Surrogate-model predictions

With surrogate r2SCAN+rVV10, we obtain for a cubic LaCd (100)/B2 TbZn (100) junction a work of separation of 2.2 J/m2.
Calculations on a cubic BP (110)/cubic Xe (110) junction with surrogate r2SCAN+rVV10 yield a work of separation of 0.2 J/m2.
With surrogate r2SCAN+rVV10, we obtain for a monoclinic Ir$_{4}$Si$_{5}$ (001)/B2 TlCl (110) junction (remark: this method failed a lab check: work of separation) a work of separation of 0.9 J/m2.
With surrogate r2SCAN+rVV10, we obtain for Co(0001) on NbO(110) (niobium monoxide structure) (remark: this method has passed no lab check, and failed one on pairs that react) a work of separation of 3.3 J/m2.
With surrogate r2SCAN+rVV10, we obtain for a bcc Cr (100)/body-centered cubic Na (111) junction a work of separation of 1 J/m2.
With surrogate r2SCAN+rVV10, we obtain for P-3m1 Ta2C(0001) on Pnma BaCl2(001) (remark: this method failed a lab check: work of separation) a work of separation of 0.7 J/m2.
Calculations on P63/mmc ZrNi3(10-11) on I4/mmm Pa(101) with surrogate r2SCAN+rVV10 yield a work of separation of 5.3 J/m2.
With surrogate r2SCAN+rVV10, we obtain for a tetragonal Ta$_{4}$N$_{5}$ (001)/hexagonal Pt$_{2}$Ge (10$\bar{1}$0) junction a work of separation of 2.4 J/m2.
Calculations on a NaCl-type PaN (100)/cubic ScSe (100) junction with surrogate r2SCAN+rVV10 yield a work of separation of 1.2 J/m2.
Calculations on Fm-3m La(110) on P4/nmm PrOCl(001) with surrogate r2SCAN+rVV10 (remark: this method failed a lab check: work of separation) yield a work of separation of 0.6 J/m2.
Calculations on I41/amd Sn(110) on P213 CoSi(111) with surrogate r2SCAN+rVV10 yield a work of separation of 2.8 J/m2.
Calculations on an orthorhombic AuSn$_{4}$ (010)/trigonal Ta$_{2}$C (10$\bar{1}$0) junction with surrogate r2SCAN+rVV10 yield a work of separation of 3.1 J/m2.
Calculations on a hexagonal MoP (0001)/cubic MgAu (100) junction with surrogate r2SCAN+rVV10 yield a work of separation of 3 J/m2.
With surrogate r2SCAN+rVV10, we obtain for a cubic FeNi$_{3}$ (110)/tetragonal CuAu (110) junction a work of separation of 3.2 J/m2.
Calculations on a cubic K$_{2}$SnCl$_{6}$ (110)/cubic Cu$_{3}$NbSe$_{4}$ (110) junction with surrogate r2SCAN+rVV10 yield a work of separation of 0.3 J/m2.
With surrogate r2SCAN+rVV10, we obtain for a TaN (10$\bar{1}$0) (P$\bar{6}$m2)/tetragonal Sr$_{2}$TiO$_{4}$ (001) junction (remark: this method failed a lab check: work of separation) a work of separation of 0.7 J/m2.